formula & theory & remark & work of separation [J/m²] \\
\hline
TaS2(0001)/YAlO3(110) & ML-r2SCAN+rVV10 & this method failed a lab check & 0.47 \\
Fm-3m Yb(111) on Pnma SrCaSn(100) & ML-r2SCAN+rVV10 & this method failed a lab check & 0.92 \\
Fm-3m KI(100) on R-3m Ba3Nb2O8(01-12) & ML-r2SCAN+rVV10 & this method failed a lab check & 0.45 \\
hexagonal MoTe2(0001)/MgS2O5(010) [Pbcn] & ML-r2SCAN+rVV10 & this method failed a lab check & 0.23 \\
CdZnTe2(100) [zincblende (110)]/Nb3Si2(100) & ML-r2SCAN+rVV10 & this method failed a lab check & 1.88 \\
PtSn2(111)/LaAsTe(101) & ML-r2SCAN+rVV10 & this method failed a lab check & 0.69 \\
ThRh3(111)/tetragonal YSi2(103) & ML-r2SCAN+rVV10 & this method failed a lab check & 3.75 \\
ZnGeN2(010)/cubic CdSe(110), coincidence cell 2 & ML-r2SCAN+rVV10 & this method failed a lab check & 0.77 \\
NbB2(10-11)/BaSrTi2O6(110) [perovskite (100)] & ML-r2SCAN+rVV10 & this method failed a lab check & 1.51 \\
Pm-3m KMgF3(110) on Pnnm RuAs2(001), fit 2 & ML-r2SCAN+rVV10 & this method failed a lab check & 0.62 \\
Imma SiB3(010) on Fm-3m VN(100) & ML-r2SCAN+rVV10 & this method failed a lab check & 2.00 \\
YSb(100)/Bi2SeO6(111) [Cmce] & ML-r2SCAN+rVV10 & this method failed a lab check & 1.68 \\
TiC(100)/Sb2Te(0001) & ML-r2SCAN+rVV10 & this method failed a lab check & 0.58 \\
AlGaN2(010) [wurtzite (10-10)]/SnWO4(100), coincidence cell 2 & ML-r2SCAN+rVV10 & this method failed a lab check & 1.08 \\
BaTe(100)/ZnTe(110) & ML-r2SCAN+rVV10 & this method failed a lab check & 0.29 \\
P21 HfZrO4(001) [ferroelectric hafnia (100)] on Fm-3m SrSe(100) & ML-r2SCAN+rVV10 & this method failed a lab check & 0.81 \\
Ti2AlN(0001)/ZnAs(010) & ML-r2SCAN+rVV10 & this method failed a lab check & 3.14 \\
NdGa2(10-11)/MgAl2Se4(0001) & ML-r2SCAN+rVV10 & this method failed a lab check & 0.37 \\
CrSb(10-11)/ilmenite-type CaSnO3(0001) & ML-r2SCAN+rVV10 & this method failed a lab check & 1.14 \\
BaMg2P2(10-11)/SrMg(110), coincidence cell 3 & ML-r2SCAN+rVV10 & this method failed a lab check & 0.88 \\
ErMg(110)/TiSi(001) & ML-r2SCAN+rVV10 & this method failed a lab check & 2.58 \\
Ti9Se2(100)/NiB(010), coincidence cell 3 & ML-r2SCAN+rVV10 & this method failed a lab check & 3.37 \\
RuS2(100)/CaTe(100) & ML-r2SCAN+rVV10 & this method failed a lab check & 0.84 \\
RhTe(10-11)/La2SiO5(10-1) & ML-r2SCAN+rVV10 & this method failed a lab check & 0.68 \\